## film of TiSi2(010) [Fddd] on CuGaS2(110)
ML-r2SCAN+rVV10 results
remark: this method failed a lab check
work of separation: 1.41 J/m²

## Pnma Ca2Si(001) on Fm-3m Al(111)
ML-r2SCAN+rVV10 results
remark: this method failed a lab check
work of separation: 1.41 J/m²

## F-43m TiCoSb(110) on Pbam PbZrO3(001)
ML-r2SCAN+rVV10 results
remark: this method failed a lab check
work of separation: 1.64 J/m²

## film of LaH2(111) on Dy(10-10), lattice match 4
ML-r2SCAN+rVV10 results
remark: this method failed a lab check
work of separation: 1.49 J/m²

## film of RbLuS2(0001) on K(110)
ML-r2SCAN+rVV10 results
remark: this method failed a lab check
work of separation: 0.27 J/m²

## film of LaBi(100) on CuAlTe2(103)
ML-r2SCAN+rVV10 results
remark: this method failed a lab check
work of separation: 0.72 J/m²

## film of NbPd3(001) on SiO2(001) [I-42d]
ML-r2SCAN+rVV10 results
remark: this method failed a lab check
work of separation: 2.56 J/m²

## film of AuBr(001) on Au2O3(110)
ML-r2SCAN+rVV10 results
remark: this method failed a lab check
work of separation: 0.66 J/m²